Estimated by a model fitted to DFT

Pt<sub>6</sub>Si<sub>5</sub> (001) [P2<sub>1</sub>/m]/AcH<sub>2</sub> (111) [Fm-3m] stack / ML-r²SCAN+rVV10 / ideal work of separation 2.4 J m-2
Pm-3m BaZrO3(100) on P6222 CrSi2(10-10) / ML-r²SCAN+rVV10 / ideal work of separation 2 J m-2
In (101) [I4/mmm]/YSi<sub>2</sub> (001) [I4<sub>1</sub>/amd] stack / ML-r²SCAN+rVV10 / ideal work of separation 1.3 J m-2
Pd<sub>3</sub>S (111) [Cmcm]/HfS<sub>2</sub> (0001) [P-3m1] stack / ML-r²SCAN+rVV10 (remark: this method failed a lab check: work of separation) / ideal work of separation 1.1 J m-2
Sr<sub>2</sub>Nb<sub>2</sub>O<sub>7</sub> (010) [Cmc2<sub>1</sub>]/BaSiF<sub>6</sub> (11-20) [R-3m] stack / ML-r²SCAN+rVV10 / ideal work of separation 0.4 J m-2
R-3m PtCoO2(0001) on P63/mmc Dy(0001) / ML-r²SCAN+rVV10 / ideal work of separation 6.1 J m-2
Fm-3m Ni(100) on Fm-3m Ca(110) / ML-r²SCAN+rVV10 / ideal work of separation 2.6 J m-2
YF<sub>3</sub> (101) [Pnma]/Nd<sub>2</sub>O<sub>3</sub> (0001) [P-3m1] stack / ML-r²SCAN+rVV10 / ideal work of separation 1.1 J m-2
NdCd (110) [Pm-3m]/SrMg (100) [Pm-3m] stack / ML-r²SCAN+rVV10 / ideal work of separation 1.4 J m-2
CeO<sub>2</sub> (111) covered by Au (111) / ML-r²SCAN+rVV10 (remark: this method failed a lab check: a work of adhesion's change between two substrates) / ideal work of separation 0.7 J m-2
PtCoO<sub>2</sub> (0001) [R-3m]/Nb<sub>3</sub>Si<sub>2</sub> (110) [P4/mbm] stack / ML-r²SCAN+rVV10 / ideal work of separation 6.7 J m-2
WC (10-10) [P-6m2]/Y<sub>2</sub>BiO<sub>2</sub> (001) [I4/mmm] stack / ML-r²SCAN+rVV10 / ideal work of separation 3.4 J m-2
ZnS (100) [F-43m]/InPO<sub>4</sub> (011) [Cmcm] stack / ML-r²SCAN+rVV10 / ideal work of separation 1.4 J m-2
Fd-3m YRh2(111) on Fm-3m K2Se(111) / ML-r²SCAN+rVV10 (remark: this method failed a lab check: work of separation) / ideal work of separation 1.3 J m-2
P-3m1 Ni2In3(10-10) on Cmcm CaTi2O4(001) / ML-r²SCAN+rVV10 / ideal work of separation 1.6 J m-2
IrO<sub>2</sub> (110) [P4<sub>2</sub>/mnm]/LaSe (100) [Fm-3m] stack / ML-r²SCAN+rVV10 / ideal work of separation 3.7 J m-2
Ir<sub>2</sub>Si (100) [Pnma]/MnAl (001) [P4/mmm] stack / ML-r²SCAN+rVV10 / ideal work of separation 4.7 J m-2
YP (100) [Fm-3m]/AlP (100) [F-43m] stack / ML-r²SCAN+rVV10 (remark: this method failed a lab check: work of separation) / ideal work of separation 1.4 J m-2
Ti<sub>2</sub>O (10-10) [P-3m1]/TaP (001) [I4<sub>1</sub>md] stack / ML-r²SCAN+rVV10 / ideal work of separation 4.8 J m-2
TiTe<sub>2</sub> (0001) [P-3m1]/CaWO<sub>4</sub> (112) [I4<sub>1</sub>/a] stack / ML-r²SCAN+rVV10 (remark: this method failed a lab check: work of separation) / ideal work of separation 0.3 J m-2
Sr<sub>3</sub>Sn<sub>2</sub>O<sub>7</sub> (100) [Cmcm]/Mg<sub>2</sub>GeO<sub>4</sub> (110) [Fd-3m] stack / ML-r²SCAN+rVV10 / ideal work of separation 1.2 J m-2
Fd-3m Ge(111) on P4/nmm PbClF(001) / ML-r²SCAN+rVV10 / ideal work of separation 0.4 J m-2
I4/mcm Hf2Si(211) on Fm-3m MgO(100) / ML-r²SCAN+rVV10 (remark: this method failed a lab check: work of separation) / ideal work of separation 1.1 J m-2
V<sub>3</sub>S (110) [I-42m]/Cu<sub>3</sub>VS<sub>4</sub> (110) [P-43m] stack / ML-r²SCAN+rVV10 (remark: this method failed a lab check: work of separation) / ideal work of separation 1.5 J m-2
Hf<sub>5</sub>Al<sub>3</sub>N (0001) [P6<sub>3</sub>/mcm]/Cs<sub>2</sub>TeBr<sub>6</sub> (111) [Fm-3m] stack / ML-r²SCAN+rVV10 (remark: this method failed a lab check: work of separation) / ideal work of separation 1.7 J m-2
W (100) [Im-3m]/SrMg<sub>2</sub>As<sub>2</sub> (0001) [P-3m1] stack / ML-r²SCAN+rVV10 (remark: this method failed a lab check: work of separation) / ideal work of separation 2.4 J m-2
Pm-3m SrHg(100) on F-43m CdTe(100) / ML-r²SCAN+rVV10 (remark: this method failed a lab check: work of separation) / ideal work of separation 1.3 J m-2
YIr<sub>2</sub> (110) [Fd-3m]/WB<sub>2</sub> (0001) [P6<sub>3</sub>/mmc] stack / ML-r²SCAN+rVV10 / ideal work of separation 5.3 J m-2
BaO-ended BaZrO<sub>3</sub> (001) covered by Re (0001) / ML-r²SCAN+rVV10 (remark: this method failed a lab check: a work of adhesion's change between two substrates) / ideal work of separation 0.8 J m-2
Cs<sub>2</sub>TeBr<sub>6</sub> (111) [Fm-3m]/CuPN<sub>2</sub> (100) [I-42d] stack / ML-r²SCAN+rVV10 / ideal work of separation 0.5 J m-2
HfRu (110) [Pm-3m]/LaInO<sub>3</sub> (100) [Pnma] stack / ML-r²SCAN+rVV10 (remark: this method failed a lab check: work of separation) / ideal work of separation 3.3 J m-2
Be (0001) [P6<sub>3</sub>/mmc]/Pr<sub>2</sub>O<sub>2</sub>S (01-11) [P-3m1] stack / ML-r²SCAN+rVV10 (remark: this method failed a lab check: work of separation) / ideal work of separation 1.2 J m-2